Estimated by a model fitted to DFT

compound	symmetry	system	theory	result
SiC	F-43m	Zr migration by the vacancy mechanism, 3C, on Si's site, paired with a vacancy of Si, charge -2	ML-HSE06	diffusion barrier 4.22 eV
monoclinic ZrO2	-	N_i in the +5 charge state	ML-predicted HSE06	migration energy 1.68 eV